the interface between MgAu and O-terminated diamond(001) was studied in ML-r²SCAN with HSE06 band edges (remark: this method failed a lab check), where its n-type Schottky barrier height equals 3.95 eV.
melt-quenched amorphous aluminum germanium strontium oxide (Ge/(Al+Ge+Sr) = 0.2, Sr/(Al+Ge+Sr) = 0.16) was studied in ML-r²SCAN (remark: a learned potential made the glass), where its estimated band gap including tail states equals 3.89 eV.
amorphous Hf49C27Sc24 oxynitride with 43% N was studied in ML-r²SCAN (remark: a learned potential made the glass), where its static relative permittivity equals 20.9.
Within ML-r²SCAN, the (0001) facet of GeSb₂S₄ in R3m is found to have a VBM depth below vacuum of 5.59 eV.
ZrRu on AlSb(110) was studied in ML-r²SCAN, where its interfacial energy σ equals 0.65 J m-2.
K2Ti2TlAgTe6 in P-1 was studied in ML-r²SCAN+rVV10, where its effective mass of electrons equals 2.64 m_0.
Within ML-r²SCAN, Tl9GaTi3O12 in Pm is found to have an effective mass of electrons of 0.62 m_0.
Within ML-r²SCAN+rVV10, Ag₇GaK₁₄Sb₈Te₃S₂₁ in P2₁ is found to have an effective mass of electrons of 0.83 m_0.